Estimates for ideal, clean interfaces

With ML-r2SCAN+rVV10, we obtain for C2/m Hf2Te(001) on P-62m CaP(10-10) (remark: this method failed a lab check: work of separation) a W_sep of 1.65 J/m2.

Calculations on Cmcm Y3Ge4 (001) on P2_12_12 Pd7Se4 (110) with ML-r2SCAN+rVV10 yield a W_sep of 3.07 J/m2.

With ML-r2SCAN+rVV10, we obtain for Rh (001) bonded to NiGe (210) (remark: this method has passed no lab check, and failed one on pairs that react) a W_sep of 3.77 J/m2.

Calculations on Nb (110) bonded to Sc-terminated ScB2 (11−21) with ML-r2SCAN+rVV10 (remark: this method has passed no lab check, and failed one on pairs that react) yield a W_sep of 2.72 J/m2.